monoclinic SrAl4O7(100)/hexagonal CuAlO2(10-10) stack
functional: ML-r²SCAN+rVV10
interface dipole: -1.42 eV

P63/mmc TaS2(0001) on P-3m1 Sm2O2S(01-11)
functional: ML-r²SCAN+rVV10
interface dipole: 0.74 eV

monoclinic Pt3Si(10-1)/rhombohedral La4Ti3O12(10-14) stack
functional: ML-r²SCAN+rVV10
interface dipole: 1.99 eV

cubic BeS(110)/orthorhombic TlF(100) stack
functional: ML-r²SCAN+rVV10
interface dipole: -0.02 eV